Output of a DFT surrogate for possibly hypothetical materials (not first-principles results).

1. amorphous Ga0.7Zr0.3O1.65 on GaAs: ML-r2SCAN with hybrid band edges, after melting in r2SCAN (remark: this method failed a lab check) conduction band offset (CBO, Ga0.7Zr0.3O1.65 relative to GaAs) 0.6 eV
2. La2O3/InGaAs2 stack: ML-r2SCAN with hybrid band edges, after melting in r2SCAN (remark: this method failed a lab check) conduction band offset (CBO, La2O3 relative to InGaAs2) 2.7 eV
3. Er0.7Si0.3ON0.43/Si stack: ML-r2SCAN with hybrid band edges (remark: a learned potential made the glass; this method failed a lab check; 4f levels left out) conduction band offset (CBO, Er0.7Si0.3O1N0.43 relative to Si) 1.6 eV
4. MgSiO3/GaN stack: ML-r2SCAN with hybrid band edges (remark: a learned potential made the glass; this method failed a lab check) conduction band offset (CBO, MgSiO3 relative to GaN) 3.0 eV
5. Hf0.9Dy0.1O1.95/Si stack: ML-r2SCAN with hybrid band edges (remark: a learned potential made the glass; this method failed a lab check; 4f levels left out) conduction band offset (CBO, Hf0.9Dy0.1O1.95 relative to Si) 1.6 eV
6. Al0.7Nd0.3O0.91N0.39/GaN stack: ML-r2SCAN with hybrid band edges (remark: a learned potential made the glass; this method failed a lab check; 4f levels left out) conduction band offset (CBO, Al0.7Nd0.3O0.91N0.39 relative to GaN) 1.6 eV
7. ZnO/Ge stack: ML-r2SCAN with hybrid band edges (remark: a learned potential made the glass; this method failed a lab check) conduction band offset (CBO, ZnO relative to Ge) 0.0 eV
8. Ta0.6Ti0.4O2.3/1L MoS2 stack: ML-r2SCAN with hybrid band edges (remark: a learned potential made the glass; this method failed a lab check) conduction band offset (CBO, Ta0.6Ti0.4O2.3 relative to MoS2) 0.8 eV
9. Ga0.9Sr0.1O1.45/Si stack: ML-r2SCAN with hybrid band edges (remark: a learned potential made the glass; this method failed a lab check) conduction band offset (CBO, Ga0.9Sr0.1O1.45 relative to Si) -0.4 eV
10. InTaO4/4H-SiC stack: ML-r2SCAN with hybrid band edges (remark: a learned potential made the glass; this method failed a lab check) conduction band offset (CBO, InTaO4 relative to 4H-SiC) -0.6 eV
11. amorphous Tb0.5Si0.5O1.27N0.32 on GaN: ML-r2SCAN with hybrid band edges (remark: a learned potential made the glass; this method failed a lab check; 4f levels left out) conduction band offset (CBO, Tb0.5Si0.5O1.27N0.32 relative to GaN) 2.3 eV
12. Ba0.7Al0.3O1.15/1L WSe2 stack: ML-r2SCAN with hybrid band edges (remark: a learned potential made the glass; this method failed a lab check) conduction band offset (CBO, Ba0.7Al0.3O1.15 relative to WSe2) 2.8 eV
13. Mg0.7Nb0.3O1.45/GaN stack: ML-r2SCAN with hybrid band edges (remark: a learned potential made the glass; this method failed a lab check) conduction band offset (CBO, Mg0.7Nb0.3O1.45 relative to GaN) 1.2 eV
14. Be0.6N0.4O1.6/GaN stack: ML-r2SCAN with hybrid band edges (remark: a learned potential made the glass; this method failed a lab check) conduction band offset (CBO, Be0.6N0.4O1.6 relative to GaN) 2.6 eV
15. La0.5Tm0.5O0.91N0.39/GaN stack: ML-r2SCAN with hybrid band edges (remark: a learned potential made the glass; this method failed a lab check; 4f levels left out) conduction band offset (CBO, La0.5Tm0.5O0.91N0.39 relative to GaN) 0.8 eV
16. amorphous Ca2B2O5 on GaN: ML-r2SCAN with hybrid band edges (remark: a learned potential made the glass; this method failed a lab check) conduction band offset (CBO, Ca2B2O5 relative to GaN) 2.6 eV
17. Ta0.6Si0.4O2.3/GaN stack: ML-r2SCAN with hybrid band edges (remark: a learned potential made the glass; this method failed a lab check) conduction band offset (CBO, Ta0.6Si0.4O2.3 relative to GaN) 1.7 eV
18. Sc2S3/Si3Ge stack: ML-r2SCAN with hybrid band edges (remark: a learned potential made the glass; this method failed a lab check) conduction band offset (CBO, Sc2S3 relative to Si3Ge) 1.1 eV
19. B0.8P0.2O1.7/Ge7Sn stack: ML-r2SCAN with hybrid band edges (remark: a learned potential made the glass; this method failed a lab check) conduction band offset (CBO, B0.8P0.2O1.7 relative to Ge7Sn) 4.9 eV
20. Si2Y2O7/InP stack: ML-r2SCAN with hybrid band edges, after melting in r2SCAN (remark: this method failed a lab check) conduction band offset (CBO, Si2Y2O7 relative to InP) 3.3 eV
21. Si0.9Nd0.1O1.67N0.19/Ge stack: ML-r2SCAN with hybrid band edges (remark: a learned potential made the glass; this method failed a lab check; 4f levels left out) conduction band offset (CBO, Si0.9Nd0.1O1.67N0.19 relative to Ge) 3.9 eV
22. Ti0.8Ga0.2O1.9/InAlAs2 stack: ML-r2SCAN with hybrid band edges (remark: a learned potential made the glass; this method failed a lab check) conduction band offset (CBO, Ti0.8Ga0.2O1.9 relative to InAlAs2) 0.5 eV
23. PrNbO4/4H-SiC stack: ML-r2SCAN with hybrid band edges (remark: a learned potential made the glass; this method failed a lab check; 4f levels left out) conduction band offset (CBO, PrNbO4 relative to 4H-SiC) -0.1 eV
24. BTbO3/GaN stack: ML-r2SCAN with hybrid band edges (remark: a learned potential made the glass; this method failed a lab check; 4f levels left out) conduction band offset (CBO, BTbO3 relative to GaN) 2.7 eV